Rough figures, taken from calculations and perturbed at random.

For migration of the Sn$_\text{Zn}$–V$_\text{Zn}$ pair in zinc(II) oxide (No. 186, wurtzite, net charge 0), the approximate HSE06 E$_{mig}$ within the (0 0 1) plane is about 1.38 eV.
According to approximate HSE06, the energy on the Al site in the first atomic layer of AlAs relative to the main interface site for Ge in place of Al or Ga at the interface of AlAs on GaAs(001) (1.56×10¹⁴ per cm²) equals 0.03 eV.
For a system consisting of F on O's site next to F on O's site in rhombohedral LaAlO3 (R-3c), the approximate HSE06 E$_{b}$ for neutral defects (isolated defects minus complex) is about -0.2 eV.
The interface segregation energy with respect to a bulk-like site in Si$_{0.25}$Ge$_{0.75}$ that approximate HSE06 assigns to Tl in place of Ge or Si at the interface of Ge on Si0.25Ge0.75(001) (1.59×10¹⁴ per cm²) (remark: the alloy is an ordered stand-in) is -0.02 eV.
Question: For PbSi3 on amorphous HfO2 (remark: a learned potential made the glass), what is the work of separation W$_{sep}$ without relaxation in approximate r2SCAN? Answer: 1.1 J m⁻².
The approximate r²SCAN (VASP, relaxed, force limit: 0.01, spin orbit: False) functional places the ΔE$_{seg}$ (bulk reference) for Sn_Si at the a-Mo$_{0.33}$Si$_{0.67}$/Si contact (plane 5, site 1, 4 Si neighbours, sample 3) at 0.21 eV.
Approximate r²SCAN+rVV10 with HSE06 band edges barrier height Φ$_{Bn}$ for MnAl(001) on a Cu$_{2}$CdSnS$_{4}$(001) substrate (remark: this method failed a lab check: a barrier's change between two metals on one substrate): about 0.77 eV.
In the approximate HSE06 description of a P atom occupying a Si lattice site next to an Al atom occupying a Si lattice site in 4H-carborundum, the E$_{b}$ for neutral defects (isolated defects minus complex) is about 3.0 eV.
Method: approximate PBE0; property: (0/-) acceptor level above the valence band; structure: a Si atom occupying a B lattice site next to a Mg atom occupying a B lattice site in hexagonal boron nitride (remark: the host may rearrange around Mg_B–Si_B(-1)); value: about 4.31 eV.
